crystal	space group	case	method	remark	result
Mn₂FeGa	P4/mmm, No. 123	-	ML-r2SCAN	-	unscreened plasma frequency 3.60 eV
BaGe(SO₄)₃	R3c, No. 161	-	ML-r2SCAN	-	electronic part of the relative permittivity (εel) 2.55
Ca₈Fe₅Ga₃O₂₀	P1, No. 1	-	ML-r2SCAN+U	-	E_form -2.52 eV atom⁻¹
RbTlGaAlS₄	C2/c, No. 15	(111) slab	ML-r2SCAN	-	specific surface energy 0.24 J/m^2
melt-quenched amorphous Si₂₇.₁Al₇.₂Sr₅.₆O₃₉.₁N₂₁	-	-	ML-r2SCAN	a learned potential made the glass	per-atom formation energy -2.31 eV atom⁻¹
Ba8ScAgP6	R-3	(14-50) surface	ML-r2SCAN	-	E_vac − E_VBM 2.71 eV
NaClF4	I4/mcm	(100) surface	ML-r2SCAN	-	E_vac − E_VBM 8.25 eV
β-Ga₂O₃/β-Al₁.₅Ga₀.₅O₃ heterojunction, coherently strained to (010)-oriented β-Ga₂O₃	-	-	an ML model of a dielectric-dependent hybrid with spin–orbit coupling	this method failed a lab check	conduction band discontinuity ΔEc (positive if higher in β-Al₁.₅Ga₀.₅O₃) 1.46 eV
silver(111) on a silver aluminum telluride (110) substrate	-	-	ML-r2SCAN+rVV10 with HSE06 band edges	this method failed a lab check	φBn 1.06 eV
BaSr₂O₃	P3̄m1, No. 164	V_Ba, at the allowed chemical potentials that minimize its formation energy	ML-r2SCAN with HSE06 band edges	further charges may be stable	formation energy ΔEf with the Fermi level at the center of the bandgap 0.31 eV
MgTaVIr₃Sb₃	Cm, No. 8	(010) slab, from the bulk band edges	ML-r2SCAN	-	E_vac − E_VBM 4.50 eV
Ta₄NiGa	I422, No. 97	-	ML-PBEsol	-	shear modulus G 114 GPa